trigonal Al2NiSi in P-3m1 / ML-r2SCAN / second-order elastic constant C12 89 GPa
orthorhombic SnIn2Fe3Sc3 in Amm2 / ML-r2SCAN / second-order elastic constant C12 67 GPa
BaIr2Al9 in P6/mmm / ML-r2SCAN / second-order elastic constant C12 68 GPa
monoclinic Se2LaAgS4 in P2/m / ML-r2SCAN+rVV10 / second-order elastic constant C12 35 GPa
cubic PbFe6Cr2 in Fm-3m / ML-r2SCAN / second-order elastic constant C12 97 GPa
La2CuBi4 in P-4m2 / ML-r2SCAN+rVV10 / second-order elastic constant C12 51 GPa
Hf4NbIr3 in I4/mmm / ML-r2SCAN / second-order elastic constant C12 151 GPa
La2Ir4GeTi3 in P-4m2 / ML-r2SCAN / second-order elastic constant C12 130 GPa
orthorhombic RuCa3 in Pnma / ML-r2SCAN / second-order elastic constant C12 22 GPa
triclinic Te3Br in P-1 / ML-r2SCAN+rVV10 / second-order elastic constant C12 13 GPa
rhombohedral In2Cs4P5 in R3m / ML-r2SCAN+rVV10 and r2SCAN / second-order elastic constant C12 16 GPa
Sc4Zn2InAl in R-3m / ML-r2SCAN / second-order elastic constant C12 50 GPa